Surrogate-model predictions

Compound; Functional; Remark; Work of separation [J/m²]
TaSi2(0001)/RbH(100) junction; ML-estimated r²SCAN+rVV10; this method failed a lab check: work of separation; 1.2